ML-r²SCAN predicts that GdNb3O9 in C2/m, monoclinic (at 300 K) has a lattice thermal diffusivity αL of 1.35 mm²/s.
ML-r²SCAN predicts that FrAcO2 in P63/mmc, hexagonal (at 300 K) has a lattice thermal diffusivity αL of 2.41 mm²/s.